Estimates for ideal, clean interfaces

formula & functional & remark & work of separation [J/m²] \\
\hline
CaCd$_{2}$As$_{2}$(0001) with a trigonal La$_{2}$O$_{3}$(0001) overlayer & ML-estimated r²SCAN+rVV10 & - & 0.52 \\
Pm-3m Ti3InN(111) on Pm-3m PdCu3(111) & ML-estimated r²SCAN+rVV10 & - & 3.61 \\
ScPdSb(100) with an YP(100) overlayer & ML-estimated r²SCAN+rVV10 & this method failed a lab check: work of separation & 1.23 \\
CaAgAs(0001) with a LaSeF(0001) overlayer & ML-estimated r²SCAN+rVV10 & - & 1.11 \\
I4/mmm Pt2Si(100) on I4/mmm TaNi2(112) & ML-estimated r²SCAN+rVV10 & - & 3.9 \\
P-3m1 MgBe2N2(0001) on Fd-3m C(110) & ML-estimated r²SCAN+rVV10 & - & 1.21 \\
PdAs$_{2}$(111) with a Nb$_{2}$GaC(0001) overlayer & ML-estimated r²SCAN+rVV10 & - & 3.85 \\
Na(110) in contact with antifluorite-type Li$_{2}$O(111) & ML-estimated r²SCAN+rVV10 & this method failed a lab check: a work of adhesion's change between two substrates & 0.24 \\
TiGe$_{2}$(010) with a Ga(100) overlayer & ML-estimated r²SCAN+rVV10 & - & 1.66 \\
Fd-3m YNi2(100) on P21/m Nb2Se3(10-1) & ML-estimated r²SCAN+rVV10 & - & 1.77 \\
Ti$_{3}$B$_{4}$(001) with a Mo(110) overlayer & ML-estimated r²SCAN+rVV10 & - & 3.87 \\
Rb$_{2}$TeCl$_{6}$(100) with a MoSi$_{2}$(001) overlayer & ML-estimated r²SCAN+rVV10 & this method failed a lab check: work of separation & 0.41 \\